formula & space group & system & method & remark & ionization potential [eV] \\
\hline
YSiBO5 & P21/c & (10-1) surface & ML-DFT-r2SCAN & - & 7.04 \\
CuMg3AlO5(11-20) surface & R3m, #160 & - & ML-DFT-r2SCAN & - & 3.76 \\
C16H18(310) surface & C2/c, #15 & - & ML-r²SCAN+rVV10 & - & 5.25 \\
SnO2 & Pnma & (001) surface & ML-DFT-r2SCAN & - & 7.79 \\
YCuSnSe3(131) surface & Cmcm, #63 & - & ML-r²SCAN+rVV10 & - & 4.77 \\
Er2Ge2O7 & Fd-3m & (100) surface & ML-DFT-r2SCAN & 4f levels left out & 5.51 \\
Ba4Ti5Si4O22(311) surface & C2/m, #12 & - & ML-DFT-r2SCAN & - & 6.18 \\
Ba2Ga21SO33(100) surface & I-4, #82 & - & ML-DFT-r2SCAN & - & 4.99 \\
B7HN(101) surface & Pnma, #62 & - & ML-DFT-r2SCAN & - & 5.20 \\
Mg2Zn2Te3S(10-1) surface & C2, #5 & - & ML-r²SCAN+rVV10 & - & 5.89 \\
YBiO4(11-1) surface & P2/c, #13 & - & ML-DFT-r2SCAN & - & 6.85 \\
Sr5Mn4Co2NiO16 & P-31m & (0001) surface & ML-r²SCAN+U & - & 4.37 \\
Bi3CuSe5(001) surface & P21/m, #11 & - & ML-r²SCAN+U+rVV10 & - & 5.43 \\
Cu2HgO4(110) surface & I41/a, #88 & - & ML-r²SCAN+U & - & 6.48 \\
SmInO3(111) surface & Pmc21, #26 & - & ML-r²SCAN+rVV10 & 4f levels left out & 6.08 \\
Na2PdH4 & P4/mmm & (112) surface & ML-DFT-r2SCAN & - & 4.65 \\
ZnMoSeO6(001) surface & P21212, #18 & - & ML-r²SCAN+D4 & - & 8.32 \\
lanthanum monosilicate (La2SiO5) & C2/c, #15 & (20-1)-oriented surface & ML-DFT-r2SCAN & - & 5.91 \\
Li2(PF4)F(001) surface & I41/amd, #141 & - & ML-DFT-r2SCAN & - & 6.57 \\
Hf3Ga2GeF20(101) surface & Immm, #71 & - & ML-DFT-r2SCAN & - & 8.12 \\
Ca2ZnN2(101) surface & I4/mmm, #139 & - & ML-DFT-r2SCAN & - & 2.43 \\
Li2MnGe & F-43m & (110) surface & ML-r²SCAN+rVV10 & - & 3.43 \\
dithallium triselenide (Tl2Se3) & C2/c, #15 & (10-1)-oriented surface & ML-r²SCAN+rVV10 & - & 4.65 \\
sodium tetrafluoridobromate(III) (NaBrF4) & I-4, #82 & (102)-oriented surface & ML-r²SCAN+rVV10 & - & 7.88 \\
HfVO4(112) surface & I41/a, #88 & - & ML-DFT-r2SCAN & - & 5.10 \\
Cu2ZnTiO4(001) surface & P2/m, #10 & - & ML-r²SCAN+rVV10 & - & 5.05 \\
InGa2F9(0001) surface & P-3m1, #164 & - & ML-DFT-r2SCAN & - & 9.92 \\
hafnium(IV) oxide (HfO2) & P4/nmm, #129 & (100)-oriented surface & ML-DFT-r2SCAN & - & 6.57 \\
La2Cu2O5(021) surface & Cc, #9 & - & ML-r²SCAN+U & - & 4.71 \\
La2Bi2As2Se3 & P-3m1 & (0001) surface & ML-r²SCAN+D4 & - & 6.19 \\
perovskite gadolinium indate(112) surface & - & - & ML-DFT-r2SCAN & - & 6.15 \\
rubidium(I) oxide (Rb2O) & Fm-3m, #225 & (111)-oriented surface & ML-r²SCAN+rVV10 & - & 1.71 \\